Estimates, from a fitted model

# ML-estimated band gap [electron volts]; ML-estimated static dielectric constant ε_s; ML-estimated highest phonon frequency [THz]
Te0.65S0.35: 1.1 26.4 8.32
Ba2NdNb0.95Ta0.05O6: 3.9 43.7 23.5
MnAuCl4: 2.0 6.3 11.8
monoclinic Sc2Mo3O12 (P21/c, no. 14): 3.9 8.4 29.7
K2Ce(AsO4)2 (P21/c): 2.6 8.6 27.2
KYGe3Se8: 2.0 12.0 9.38
Nd3MoO7: 1.8 22.6 23.2
PrTa0.9Nb2.1O9: 3.4 48.0 27.6
HfBiSeNCl2: 1.6 26.0 19.5
SrTa2P2O11: 4.0 26.1 37.4
Ag3Bi6S10I: 0.8 67 8.29
AlNd3S6: 2.7 17.2 12.6
Li0.2Na0.8Cu0.45Al0.05Mg0.5O2: 1.8 10.0 21.0
Ti3TmNiSe13: 0.46 21.5 9.99
Zn2Se4InAg: 1.4 9.8 6.76
PbS0.9972I0.0028: 0.40 204 1.90
K2PdBr0.7Cl3.3: 1.8 5.2 9.96
EuNO (Cmce): 1.5 17.0 26.3
Cs3Sb0.97Bi1.03Cl9: 2.8 12.3 9.31
MgCd3Se4: 2.3 8.7 8.38
FeRe3Se5O16: 2.3 9.6 28.5
NaSrTe3Y (P21/m): 2.3 13.1 5.32
Cd0.72Zn0.28Se: 1.9 9.5 6.37
KTaMoO6: 3.3 27.1 31.2
CsNa3CdS3: 3.0 8.7 9.00
Ce0.85Sm0.15O1.9: 3.2 23.3 16.0
Ho0.8Er0.2Br3: 4.9 7.2 6.63
ZnHg3S1.8Se0.2Cl4: 2.5 12.0 12.3
Ag2MnGeS4: 2.3 9.0 11.8
TmAg0.3Cu2.7Te3: 0.38 16.7 5.82
Sr2Ni0.64Zn0.36TeO6: 3.8 14.2 22.9
LiGa0.4In0.6Te2: 1.8 9.5 10.3